Learned estimates of DFT results (not simulated directly)

We ran ML-r²SCAN+rVV10 with HSE06 band edges on the interface between Pd(111) and polar orthorhombic hafnia-structured HfO2(110) and found that its n-SBH is 3.5 eV.

When Ga(010) on HfO2(111) (baddeleyite structure) is calculated with ML-r²SCAN+rVV10 with HSE06 band edges, the n-SBH is 1.7 eV.

When the interface between Sn(100) and Li3PO4(010) is calculated with ML-r²SCAN+rVV10 with HSE06 band edges, the n-SBH is 4.6 eV.

When the interface between Nb(110) and KBr(110) is calculated with ML-r²SCAN+rVV10 with HSE06 band edges, the n-SBH is 1.3 eV.

We ran ML-r²SCAN+rVV10 with HSE06 band edges on Os(0001) on YTaO4(010) (M′-fergusonite structure) and found that its n-SBH is 1.3 eV.

When the interface between Cu(001) and Ta3N5(011) is calculated with ML-r²SCAN+rVV10 with HSE06 band edges, the n-SBH is 0.1 eV.

When V(110) on YOF(0001) (rhombohedral oxyfluoride structure) is calculated with ML-r²SCAN+rVV10 with HSE06 band edges, the n-SBH is 2.2 eV.

We ran ML-r²SCAN+rVV10 with HSE06 band edges on the interface between Ir(001) and MgWO4(010) and found that its n-SBH is 1.1 eV.

We ran ML-r²SCAN+rVV10 with HSE06 band edges on the interface between CuAu(101) and KCl(110) and found that its n-SBH is 3.0 eV.

We ran ML-r²SCAN+rVV10 with HSE06 band edges on the interface between Ag(111) and Nb2O5(100) and found that its n-SBH is 0.3 eV.

When the interface between Sb(0001) and KCl(110) is calculated with ML-r²SCAN+rVV10 with HSE06 band edges, the n-SBH is 3.5 eV.

We ran ML-r²SCAN+rVV10 with HSE06 band edges on Sb(0001) on SrO(001) (rock salt structure) and found that its n-SBH is 3.5 eV.